# Machine-learning estimates for materials that may not exist

## CuO (space group P63mc), (10-10) surface
ML-RPBE results
adsorption energy of atomic hydrogen at the GGA-RPBE level: -0.6 eV

## monoclinic N5 Sc4 Ta1 (001) (space group C2/m, monoclinic)
an ML model of the study of adsorption in HSE06+D4 (starting from r2SCAN's structures) results
adsorption energy ΔE_H calculated with HSE06+D4: -1.1 eV

## MnFe3Ni2Ir6N12 (space group Imm2), (010) surface
ML-RPBE results
adsorption energy of atomic oxygen at the GGA-RPBE level: 0.9 eV

## rhombohedral Au15 Cd1 Ga3 Hg2 (0001) (space group R-3m, rhombohedral)
ML-RPBE results
adsorption energy of atomic hydrogen at the GGA-RPBE level: 0.4 eV

## V4SiTe4 (space group Pbam), (100) surface
an ML model of the study of adsorption in HSE06 (starting from r2SCAN's structures) results
H adsorption energy (HSE06): 0.7 eV

## trigonal ordered Ba1.5Sr0.5La2MgIr2 (01-11) (space group P3m1, trigonal)
ML-RPBE results
adsorption energy of atomic nitrogen at the GGA-RPBE level: -0.9 eV

## tetragonal Cu1 Fe6 Os1 (100) (space group P4/mmm, tetragonal)
ML-RPBE results
adsorption energy of atomic hydrogen at the GGA-RPBE level: -0.6 eV

## tetragonal Dy2 Fe1 Se5 Sr1 (112) (space group I4/mcm, tetragonal)
an ML model of the study of adsorption in HSE06 (starting from r2SCAN's structures) results
H adsorption energy (HSE06): -0.2 eV

## TiTa2P (space group P4/nmm), (001) surface
ML-RPBE results
adsorption energy of atomic hydrogen at the GGA-RPBE level: 0.2 eV

## cubic Ge6 Ir7 Sc4 (111) (space group Im-3m, cubic)
an ML model of the study of adsorption in HSE06+D4 (starting from r2SCAN's structures) results
adsorption energy ΔE_O calculated with HSE06+D4: -0.8 eV

## orthorhombic Ge2 Ni2 Sn1 (010) (space group Fddd, orthorhombic)
ML-RPBE results
ΔE_ads(CO) at the RPBE level: -0.9 eV

## cubic Hg1 Rh2 S4 (110) (space group Fd-3m, cubic)
ML-DFT (r2SCAN) results
r2SCAN-calculated adsorption energy E_ads for OH: -0.1 eV

## hexagonal Ir1 Mg3 Rh2 Sn3 (10-11) (space group P-62m, hexagonal)
ML-RPBE results
adsorption energy of atomic carbon at the GGA-RPBE level: 2.8 eV

## Ba6AuAs2N (space group P21/c), (011) surface
ML-RPBE results
adsorption energy of atomic sulfur at the GGA-RPBE level: -2.5 eV

## monoclinic ordered Cs0.5Na0.5Ca3SiAs (110) (space group P2/m, monoclinic)
an ML model of the study of adsorption in HSE06+D4 (starting from r2SCAN's structures) results
adsorption energy ΔE_H calculated with HSE06+D4: -0.5 eV

## tetragonal Ga2 N1 Sr4 (100) (space group I41/amd, tetragonal)
ML-RPBE results
adsorption energy of atomic nitrogen at the GGA-RPBE level: -0.6 eV

## tetragonal Pd5 Se1 Tl1 (001) (space group P4/mmm, tetragonal)
ML-DFT (r2SCAN) results
r2SCAN-calculated adsorption energy E_ads for CO: -1.8 eV

## Eu7CdTe7S2 (space group P21/c), (100) surface
ML-DFT (r2SCAN) results
H adsorption energy (r2SCAN): -0.1 eV

## orthorhombic La1 Nd1 O7 Zr2 (001) (space group Imma, orthorhombic)
an ML model of the study of adsorption in HSE06 (starting from r2SCAN's structures) results
F adsorption energy (HSE06): 0.1 eV

## tetragonal Ba2 Ru1 Sb1 Sc1 Sr1 (101) (space group P42/mmc, tetragonal)
ML-DFT (r2SCAN) results
H adsorption energy (r2SCAN): -0.9 eV

## orthorhombic Gd1 Rh1 V2 (130) (space group Cmcm, orthorhombic)
ML-DFT (r2SCAN) results
O adsorption energy (r2SCAN): -3.1 eV

## tetragonal Ni1 Ru1 Ta1 Zn1 (101) (space group I-4m2, tetragonal)
ML-BEEF-vdW, on RPBE's structures results
BEEF-vdW adsorption energy of OH: -1.2 eV

## tetragonal Bi1 Pt5 Y10 (001) (space group I422, tetragonal)
ML-DFT (r2SCAN) results
H adsorption energy (r2SCAN): -1.0 eV

## Pt7Se (space group Im-3m), (100) surface
ML-RPBE results
ΔE_ads(CO) at the RPBE level: -1.5 eV